Machine-learning estimates, not calculations

compound, theory, remark, W_sep [J/m²]
MoO3(100)/NaLuS2(10-14) interface, ML-predicted r²SCAN+rVV10, -, 0.69
Cu2SnTe3(101)/YOF(0001) interface, ML-predicted r²SCAN+rVV10, this method failed a lab check: work of separation, 0.26
YPt2(100)/HoTe(100) interface, ML-predicted r²SCAN+rVV10, -, 2
Pm-3m PdCu3(110) on P63/mmc Er(10-11), ML-predicted r²SCAN+rVV10, -, 3.71
Sr(0001)/Nb3Ge(110) interface, ML-predicted r²SCAN+rVV10, -, 2.14
LaNi2(100)/Ru2Si(010) interface, ML-predicted r²SCAN+rVV10, -, 3.56
Ti2O(01-11)/Co2Si(101) interface, ML-predicted r²SCAN+rVV10, -, 4.41
ZrGe2(010)/Zr2Se(100) interface, ML-predicted r²SCAN+rVV10, -, 2.37